| Crystal | Functional | Remark | Material density [g/cm³] |
|---|---|---|---|
| amorphous Sc$_{0.97}$Si$_{0.03}$O$_{0.61}$N$_{0.61}$ | ML-r2SCAN+rVV10 | a learned potential made the glass | 3.79 |
| amorphous Te$_{53}$S$_{28}$Cu$_{16}$As$_{3}$ | ML-r2SCAN+rVV10 | a learned potential made the glass | 5.02 |
| amorphous HfO$_{2}$-BaO-Sc$_{2}$O$_{3}$ (molar ratio 74.5:23.5:2) | ML-r2SCAN+rVV10 | a learned potential made the glass | 8.01 |
| amorphous S$_{62}$Ge$_{24}$Ga$_{14}$ | ML-r2SCAN+rVV10 | a learned potential made the glass | 3.13 |
| amorphous P$_{2}$O$_{5}$-HfO$_{2}$ (molar ratio 38.9:61.1) | ML-r2SCAN+rVV10 | a learned potential made the glass | 4.91 |
| amorphous TiO$_{2}$-HfO$_{2}$ (30 mol% HfO$_{2}$, balance TiO$_{2}$) | ML-r2SCAN+rVV10 | a learned potential made the glass | 5.72 |
| a-Si–Zr–O–N (23.1 at.% Si, 14.2 at.% Zr, 38.9 at.% O and 23.8 at.% N) | ML-r2SCAN+rVV10 | a learned potential made the glass | 3.82 |
| amorphous Ge$_{62}$Te$_{23}$Sb$_{9}$Sn$_{6}$ | ML-r2SCAN+rVV10 | a learned potential made the glass | 5.58 |
| amorphous BaO-GeO$_{2}$-B$_{2}$O$_{3}$-TiO$_{2}$ (molar ratio 56.2:31.4:8.1:4.3) | ML-r2SCAN+rVV10 | a learned potential made the glass | 4.84 |
| amorphous As$_{39}$S$_{26}$Se$_{19}$Te$_{16}$ | ML-r2SCAN+rVV10 | a learned potential made the glass | 4.19 |
| amorphous HfO$_{2}$-Al$_{2}$O$_{3}$-Lu$_{2}$O$_{3}$ (molar ratio 71.8:17.9:10.3) | ML-r2SCAN+rVV10 | a learned potential made the glass | 8.06 |
| amorphous Bi$_{2}$O$_{3}$/B$_{2}$O$_{3}$-doped SiO$_{2}$ (8.4 mol% Bi$_{2}$O$_{3}$ and 3.9 mol% B$_{2}$O$_{3}$) | ML-r2SCAN+rVV10 | a learned potential made the glass | 3.17 |